formula	symmetry	system	functional	remark	result
Sc4As3Se	I4/mmm	-	ML-r²SCAN	-	formation energy from the elements -1.72 eV atom⁻¹
FeBi6P2S7O7F2	C2	-	ML-r2SCAN+U and HSE06	-	static dielectric constant 33.1
ScSb(100) deposited on BaSnF6(11-20)	-	-	ML-r2SCAN+rVV10 with HSE06 band edges	this method failed a lab check	n-type Schottky barrier height 0.63 eV
Ni2SnO4	Fd-3m	(311) surface	ML-r2SCAN+U+rVV10	-	ionisation energy 5.51 eV
bilayer VFeTe4	-	-	ML-r2SCAN+rVV10	this method failed a lab check	reversible work of separation per unit interface area 0.370 J m-2
hexagonal Na5AgP2	P63/mmc	-	ML-HSE06	-	estimated E_gap 1.17 eV
LiF(100) on top of InN(11-20)	-	-	ML-r2SCAN+rVV10 with HSE06 band edges	-	VBM of the film relative to the substrate -4.27 eV
cubic CuSbZr4Te8	F-43m	neutral vacancy on the zirconium sublattice (VZr), Zr-rich	ML-r2SCAN+rVV10	-	defect formation energy 2.03 eV
IrMg on an amorphous ZrO2 substrate	-	-	ML-r²SCAN	a learned potential made the glass; this method failed a lab check	gate electrode EWF 3.65 eV
orthorhombic MgSiTeO5	Cmcm	-	ML-r²SCAN	-	static dielectric constant 12.8
calcium titanate-type MgAl2O4	-	nickel at the magnesium position (NiMg)	ML-HSE06	further charges may be stable	(0/1-) thermodynamic transition level above the valence band edge 5.43 eV
tetragonal FeNi4Rh4	I4/mmm	-	ML-r²SCAN	-	Drude plasma frequency 4.97 eV